Q: What does ML-HSE06 with spin–orbit coupling give for In0.9375Ga0.0625P0.4375Sb0.5625/Ga0.0625In0.9375As, strained to AlSb (001) (remark: this method failed a lab check)?
A: The electron barrier from the first layer into the second is -0.50 eV.

Task: estimate the ML-r2SCAN+rVV10 with HSE06 band edges result for MgF2 (110) [P4_2/mnm] contacted by MoSi2 (101) [I4/mmm] (remark: this method failed a lab check).
Answer: electron barrier 2.92 eV

Q: What does ML-DFT-r2SCAN give for Ru and Pd on each other's sites in Y3RuPd3 (space group C2/m) (charge: 0)?
A: The energy to exchange two nearby atoms is 0.29 eV.

Task: estimate the ML-r2SCAN+U, with HSE06's ε∞ result for Be4Zn2Sn3O12 (space group #227).
Answer: static permittivity 9.8